Neural-network predictions for known or invented materials:

Calculations on a neutral oxygen vacancy (VO) in SrMg2MoO6 (R3, #146) (O-rich) with ML-DFT (r2SCAN) yield an E_form of 4.65 eV.
With ML-DFT (r2SCAN), we obtain for a neutral Si vacancy in Mn2Sc2SiO12 (P-1) (Si-rich) an E_form of 11.56 eV.
Calculations on a neutral selenium vacancy (VSe) in ZnIn4As4Se (R3m, #160) (Se-rich) with ML-DFT (r2SCAN) yield an E_form of 3.07 eV.
With ML-DFT (r2SCAN), we obtain for a neutral oxygen vacancy (VO) in Er2SiO (I4_1/amd, #141) (O-rich) an E_form of 6.83 eV.
Calculations on a neutral platinum vacancy (VPt) in Pt2GaCrO8 (Cmmm, #65) (Pt-rich) with ML-DFT (r2SCAN) yield an E_form of 5.24 eV.
Calculations on a neutral oxygen vacancy (Vac(O)) in NiFe2(VO4)2 (P2_1/c, #14) (O-rich) with ML-r2SCAN+U yield an E_form of 4.64 eV.
With ML-r2SCAN+rVV10, we obtain for a neutral copper vacancy (VCu) in CuInSnS4 (P4_322, #95) (Cu-rich) an E_form of 1.01 eV.
Calculations on a neutral oxygen vacancy (VO) in Ti6Sn7O26 (P2_1/c, #14) (O-rich) with ML-DFT (r2SCAN) yield an E_form of 3.89 eV.